Estimates for ideal, clean interfaces

Task: estimate the estimated r2SCAN+rVV10 result for the CoSn(10-10) (P6/mmm)/Ag2BaGeS4(100) (I-42m) interface (remark: this method failed a lab check: work of separation).
Answer: work of separation 1.36 J/m²

Task: estimate the estimated r2SCAN+rVV10 result for the Tl(0001) (P63/mmc)/Co(110) (Fm-3m) interface.
Answer: work of separation 2.1 J/m²

Task: estimate the estimated r2SCAN+rVV10 result for the As(0001) (R-3m)/NiSi(011) (Pnma) interface.
Answer: work of separation 1.07 J/m²

Q: What does estimated r2SCAN+rVV10 give for the Nb6C5(11-1) (C2/m)/Hf(10-11) (P63/mmc) interface?
A: The work of separation is 4.86 J/m².

Task: estimate the estimated r2SCAN+rVV10 result for the TbAs(100) (Fm-3m)/TiAl3(001) (I4/mmm) interface.
Answer: work of separation 1.88 J/m²

Q: What does estimated r2SCAN+rVV10 give for Im-3m V(110) on Ibam Ba2ZnSb2(110) (remark: this method failed a lab check: work of separation)?
A: The work of separation is 1.28 J/m².

Task: estimate the estimated r2SCAN+rVV10 result for the BeTe(100) (F-43m)/CaTe(100) (Fm-3m) interface.
Answer: work of separation 0.5 J/m²

Task: estimate the estimated r2SCAN+rVV10 result for P4/mbm V3B2(110) on P-62m SrP(10-10) (remark: this method failed a lab check: work of separation).
Answer: work of separation 2.85 J/m²

Task: estimate the estimated r2SCAN+rVV10 result for the PrH2(111) (Fm-3m)/Ta2AlC(0001) (P63/mmc) interface.
Answer: work of separation 2.64 J/m²

Task: estimate the estimated r2SCAN+rVV10 result for the RbMnF3(100) (Pm-3m)/ZnCr2O4(100) (Fd-3m) interface.
Answer: work of separation 1.44 J/m²

Task: estimate the estimated r2SCAN+rVV10 result for I4/mmm NbGa3(112) on F-43m CdSe(110) (remark: this method failed a lab check: work of separation).
Answer: work of separation 0.91 J/m²

Q: What does estimated r2SCAN+rVV10 give for Fm-3m NdSb(100) on Pm-3n Mo3Ge(100)?
A: The work of separation is 2.11 J/m².

Q: What does estimated r2SCAN+rVV10 give for a film of Li(110) on N-ended ε-Fe2N-type Ta2N(0001) (remark: this method has passed no lab check, and failed one on pairs that react)?
A: The work of separation is 2.77 J/m².

Q: What does estimated r2SCAN+rVV10 give for the Ir(111) (Fm-3m)/Nb2C(201) (Pnma) interface?
A: The work of separation is 4.91 J/m².

Q: What does estimated r2SCAN+rVV10 give for the TmIn3(100) (Pm-3m)/Ti3Al(10-10) (P63/mmc) interface?
A: The work of separation is 2.91 J/m².

Task: estimate the estimated r2SCAN+rVV10 result for the Ir3Si(001) (I4/mcm)/Nb3Sn(100) (Pm-3n) interface.
Answer: work of separation 5.35 J/m²